Read every value below as a machine-learned estimate of what the stated method would give, not as a calculation or measurement. Some random noise has been added.

Based on surrogate r2SCAN+rVV10, the relaxed separation energy per unit area for rutile-type SnO2(110) covered first with 7.0 atoms/nm² of Mn and then with Al(111) (remark: this method failed a lab check: a work of adhesion's change between two substrates) is estimated at 2.2 J/m².
What does surrogate r2SCAN give for the energy of segregation (dopant at the optimal interface site minus dopant in the semiconductor) of the Ni_i defect at the plane of contact between GdSi2 and Ge(001) (remark: an idealized interface)? -2.4 eV.
Entry for the defect in germanium made by adding an extra B atom between lattice sites to a monovacancy with two Si substituted in its first shell (remark: all defects neutral): surrogate HSE06 interstitial trapping energy = about 5.8 eV.
Surrogate r2SCAN minimum segregation energy (interface minus semiconductor interior, at the most favourable site) for an interstitial Sc atom in the interfacial region of Mg/Si(110) (remark: an idealized interface): -2.12 eV.
The interfacial segregation energy (energy at the preferred interface site, taking the semiconductor interior as zero) that surrogate r2SCAN assigns to the Zr (hcp)/Ge(111) heterointerface hosting substitutional Sn (remark: an idealized interface) is about -0.5 eV.
Method: surrogate r2SCAN; property: interfacial dopant segregation energy; structure: TaGe2 on Si(001) with one Be atom in place of a host Si atom at the interface (remark: an idealized interface); value: about -1.9 eV.
